Machine-learning estimates, not calculations

dirhodium phosphide (111) [Fm-3m] with a zirconium monogermanide (010) [Pnma] overlayer by estimated r²SCAN+rVV10 => ideal work of separation 3.07 J/m^2
silica(101) [I-42d] with a chromium aluminum carbide (0001) [P63/mmc] overlayer by estimated r²SCAN+rVV10 (remark: this method failed a lab check: work of separation) => ideal work of separation 2.66 J/m^2
lanthanum oxide (0001) [P-3m1] with a zirconium monosilicide (010) [Cmcm] overlayer by estimated r²SCAN+rVV10 (remark: this method failed a lab check: work of separation) => ideal work of separation 1.2 J/m^2
Fm-3m ZrN(100) on I-42d CuPN2(101) by estimated r²SCAN+rVV10 (remark: this method failed a lab check: work of separation) => ideal work of separation 2.67 J/m^2
titanium(0001) [P63/mmc] with a vanadium monoboride (010) [Cmcm] overlayer by estimated r²SCAN+rVV10 => ideal work of separation 5.34 J/m^2
calcium tungstate (001) [I41/a] with an AlGaN2(100) [Pmc21] [wurtzite (11-20)] overlayer by estimated r²SCAN+rVV10 => ideal work of separation 2.33 J/m^2
Pd3S(001) [Cmcm] with a niobium carbide (100) [Fm-3m] overlayer by estimated r²SCAN+rVV10 => ideal work of separation 2.2 J/m^2
strontium tungstate (001) [I41/a] with a lanthanum stannate (100) [Fd-3m] overlayer by estimated r²SCAN+rVV10 => ideal work of separation 1.2 J/m^2
P63/mmc Co(0001) on C2/c Ba2ZnO3(001) by estimated r²SCAN+rVV10 (remark: this method failed a lab check: work of separation) => ideal work of separation 1.15 J/m^2
yttrium oxyfluoride (0001) [R-3m] with an Al5C3N(0001) [P63/mmc] overlayer by estimated r²SCAN+rVV10 => ideal work of separation 0.51 J/m^2
strontium stannate (001) [Pnma] with a Hf3AlN(001) [Cmcm] overlayer by estimated r²SCAN+rVV10 (remark: this method failed a lab check: work of separation) => ideal work of separation 3.79 J/m^2
lanthanum aluminate (01-12) [R-3c] with a chrome carbide (001) [Pnma] overlayer by estimated r²SCAN+rVV10 (remark: this method failed a lab check: work of separation) => ideal work of separation 1.89 J/m^2
Pm-3m Ni3Si(100) on Fd-3m NdMg2(110) by estimated r²SCAN+rVV10 => ideal work of separation 3.36 J/m^2
Ba2ZrO4(001) [I4/mmm] with a ScNiSb(110) [F-43m] overlayer by estimated r²SCAN+rVV10 => ideal work of separation 1.28 J/m^2
AgIn5Se8(001) [P-42m] with a scandium fluoride (100) [Pm-3m] overlayer by estimated r²SCAN+rVV10 => ideal work of separation 0.32 J/m^2
barium fluoride (110) (fluorite structure) covered by barium(110) by estimated r²SCAN+rVV10 (remark: this method failed a lab check: a work of adhesion's change between two substrates) => ideal work of separation 0.52 J/m^2
Cu2HgSiSe4(010) [Pmn21] with a digallium pentatelluride (100) [I4/m] overlayer by estimated r²SCAN+rVV10 => ideal work of separation 0.31 J/m^2
chrome carbide (101) [Pnma] with an Ag3Sn(001) [Pmmn] overlayer by estimated r²SCAN+rVV10 => ideal work of separation 2.55 J/m^2
iron diselenide (001) [Pnnm] with a HfRu(111) [Pm-3m] overlayer by estimated r²SCAN+rVV10 (remark: this method failed a lab check: work of separation) => ideal work of separation 3.01 J/m^2
Pm-3m SrMg(111) on Fd-3m LaNi2(100) by estimated r²SCAN+rVV10 => ideal work of separation 1.87 J/m^2
BaMoO3(111) [Pm-3m] with a palladium silicide (11-21) [P-62m] overlayer by estimated r²SCAN+rVV10 => ideal work of separation 2.76 J/m^2
Fm-3m Rh(111) on P4/mmm NbIr(101) by estimated r²SCAN+rVV10 => ideal work of separation 5.09 J/m^2
Y5Si3(10-10) [P63/mcm] with a nickel arsenide (10-11) [P63/mmc] overlayer by estimated r²SCAN+rVV10 => ideal work of separation 3.3 J/m^2
calcium metaantimonate (11-20) [P-31m] with a manganese(II) fluoride (101) [P42/mnm] overlayer by estimated r²SCAN+rVV10 => ideal work of separation 1.6 J/m^2